monoclinic Y2MoO6(010)/cubic Rb2S(111) junction; ML-r2SCAN+rVV10; minimum distance across the interface d_min 2.76 angstrom